Note: every value here is a machine-learned estimate of the named method's result; none was calculated or measured. Some random noise has been added.

If you need the bulk-to-interface segregation energy for the Li interstitial at the Au/Si(110) interface (remark: an idealized interface), ML-predicted DFT-r2SCAN gives -1.3 eV.
Note on Yb on Si(110) with interstitial Na at the interface (remark: an idealized interface): energy of segregation (dopant at the optimal interface site minus dopant in the semiconductor) with ML-predicted DFT-r2SCAN is about -2.0 eV.
ML-predicted DFT-r2SCAN puts the segregation energy for an extra Ni atom between lattice sites at the interface of Ge(001) with an overlayer of PtAl2 (remark: an idealized interface) at -2.0 eV.
The ML-predicted DFT-r2SCAN data give the bulk-to-interface transfer energy (dopant energy at the best interface site minus that in the semiconductor) for the Y5Ge3/Ge(111) interface with C at a site normally held by Ge (remark: an idealized interface) as -0.56 eV.
For the interfacial segregation energy (energy at the preferred interface site, taking the semiconductor interior as zero) for Al0.9Mg0.1O1.45 on SiGe(001) with As on a host lattice site at the interface (remark: an idealized interface; a learned potential made the glass), the ML-predicted DFT-r2SCAN value is -0.90 eV.
Property: bulk-to-interface segregation energy; system: an interstitial Mn atom at the Ir (fcc)/Si(110) interface (remark: an idealized interface); ML-predicted DFT-r2SCAN value: -2.2 eV.
Question: For Na at an interstitial site placed at the ScTaO4-on-SiGe(001) interface (remark: an idealized interface; a learned potential made the glass), what is the bulk-to-interface segregation energy in ML-predicted DFT-r2SCAN? Answer: -2.82 eV.
[ML-predicted DFT-r2SCAN] The interface segregation energy (referenced to the dopant inside the semiconductor, negative if the best interface site attracts it) for As substituting for Si in the interfacial region of Y (hcp)/Si(110) (remark: an idealized interface) is -0.91 eV.
When an interstitial H atom sitting between the Pt2Ge film and the Si(111) surface (remark: an idealized interface) is treated with ML-predicted DFT-r2SCAN, the interface segregation energy (referenced to the dopant inside the semiconductor, negative if the best interface site attracts it) is -0.8 eV.
We consider an extra F atom between lattice sites at the Si(110) face beneath a layer of V3Si (remark: an idealized interface), for which the ML-predicted DFT-r2SCAN segregation energy (best interface site versus semiconductor bulk, negative values favour pile-up) is about -0.8 eV.
The short answer is that the ML-predicted DFT-r2SCAN segregation energy (dopant energy at the best interface site minus that inside the semiconductor) for Y5Ge3 (Mn5Si3 type) on Si(001) with interstitial Mo at the interface (remark: an idealized interface) is about -2.2 eV.
According to ML-predicted DFT-r2SCAN, the segregation energy (negative when the best interface site is more stable than a site inside the semiconductor) for interstitial Ru at an interface site in the Al/Si(110) stack (remark: an idealized interface) equals -3.3 eV.
The short answer is that the ML-predicted DFT-r2SCAN best-site segregation energy for the Be-on-Si substitution at the TaCr2/Si(111) interface (remark: an idealized interface) is -2.18 eV.
The predicted minimum segregation energy (interface minus semiconductor interior, at the most favourable site) for a single N interstitial at the interface of MoSi2 on Ge(001) (remark: an idealized interface), using ML-predicted DFT-r2SCAN, is about -2.3 eV.
The ML-predicted DFT-r2SCAN number for the segregation energy (negative when the best interface site is more stable than a site inside the semiconductor) of N occupying one Si site at the junction of TaNi2 and SiGe(001) (remark: an idealized interface) is about -3.80 eV.
